Estimates for ideal, clean interfaces

Task: estimate the ML-r2SCAN+rVV10 result for Ba2NF(10-14) with a PaAs(100) overlayer (remark: this method failed a lab check: work of separation).
Answer: W_sep 1.94 J/m²

Q: What does ML-r2SCAN+rVV10 give for W5Si3(110) with a NbSe2(0001) overlayer?
A: The W_sep is 1.54 J/m².

Q: What does ML-r2SCAN+rVV10 give for LiNbO2(0001) with a SmRh(111) overlayer (remark: this method failed a lab check: work of separation)?
A: The W_sep is 1.94 J/m².

Task: estimate the ML-r2SCAN+rVV10 result for Zn2V2O7(110) with a PrMg(100) overlayer (remark: this method failed a lab check: work of separation).
Answer: W_sep 3.3 J/m²